Machine-learning estimates, not calculations

ML-r²SCAN+rVV10 gives B6O (01-12) [R-3m] on BaSrTi2O6 (100) [I4mm] [perovskite (110)] a work of separation of 2.16 J/m².
ML-r²SCAN+rVV10 gives Nb3Te (110) [Pm-3n] on PrCd (110) [Pm-3m] a work of separation of 2.88 J/m².